Approximate values from a learned model for materials that may not exist.

When amorphous Sb44Ge18Se38 is calculated with ML-r2SCAN+rVV10 (remark: a learned potential made the glass), the modulus of elasticity is 27.0 GPa.

We ran ML-r2SCAN+rVV10 on amorphous Si89B7Y4 oxide (remark: a learned potential made the glass) and found that its modulus of elasticity is 63 GPa.

We ran ML-r2SCAN+rVV10 on a-Ge$_{21}$Te$_{22}$Se$_{19}$S$_{38}$ (at.%) (remark: a learned potential made the glass) and found that its modulus of elasticity is 15.2 GPa.

We ran ML-r2SCAN+rVV10 on Nb$_{82}$C$_{18}$ metallic glass (at.%, mass density 2.523 g cm⁻³) (remark: a learned potential made the glass) and found that its modulus of elasticity is 174 GPa.

When Ni$_{41}$Sc$_{28}$Al$_{10}$P$_{21}$ metallic glass (at.%) is calculated with ML-DFT-r2SCAN (remark: a learned potential made the glass; the modulus is about 15% above a fully relaxed glass's), the modulus of elasticity is 117 GPa.

We ran ML-r2SCAN+rVV10 on a-(SiO$_{2}$)$_{0.583}$(B$_{2}$O$_{3}$)$_{0.19}$(BaO)$_{0.226}$ (remark: a learned potential made the glass) and found that its modulus of elasticity is 46.0 GPa.

When a-As$_{32}$Te$_{6}$Se$_{62}$ (at.%) is calculated with ML-r2SCAN+rVV10 (remark: a learned potential made the glass), the modulus of elasticity is 14.6 GPa.

We ran ML-r2SCAN+rVV10 on a-Zr$_{60}$As$_{20}$Sb$_{20}$ (at.%) (remark: a learned potential made the glass) and found that its modulus of elasticity is 99 GPa.